These calculated values have been blurred a little, so none is exact

Task: estimate the approximate hybrid DFT (HSE06) result for the Be-vacancy pair (Be_Ga–Vac_Ga) in β-Ga2O3 in #12 (remark: Be_Ga–v_Ga(-4) may not be converged; Be_Ga–v_Ga can rearrange into a lower defect).
Answer: transition level above valence band (-3/-4) 3.03 eV

Q: What does approximate hybrid DFT (HSE06) give for the Ca-Ca pair (Ca_Hf–Ca_Hf) in baddeleyite-type HfO2 (remark: the host may rearrange around Ca_Hf–Ca_Hf(0); the host may rearrange around Ca_Hf–Ca_Hf(-1))?
A: The transition level above valence band (0/-1) is 0.37 eV.

Task: estimate the approximate hybrid DFT (HSE06) result for the S-vacancy pair (S_C–Vac_Si) in 4H-SiC (remark: S_C–v_Si can rearrange into a lower defect).
Answer: transition level above valence band (-1/-2) 2.87 eV

Task: estimate the approximate hybrid DFT (HSE06) result for a W dopant on a Hf site (W_Hf) in monoclinic ordered Hf0.5Zr0.5O2 in #7 (ordered alloy phase) (remark: some electrons of W_Hf(-3) may be the host's own).
Answer: transition level above valence band (-1/-3) 4.64 eV